These calculated values have been blurred a little, so none is exact

formula; symmetry; system; method; remark; kinetic barrier to long-range diffusion (in all three dimensions) [eV]
BN; -; mobile interstitial F in charge state +1, zinc-blende; approximate r2SCAN; r2SCAN's barrier changed by +0.38 eV from the smaller supercell to the larger, so it may not be converged in the cell's size; 1.44
GeO2; P3121; N(i) [-1], α-quartz; approximate r2SCAN; -; 2.08